Approximate values from a learned model for known or invented materials (not simulated directly).

ML-r²SCAN predicts that a Pd3Ta gate electrode on amorphous HfO2, interfacial oxygen 7 nm⁻² (remark: a learned potential made the glass; this method failed a lab check) has an effective work function of 5.2 eV.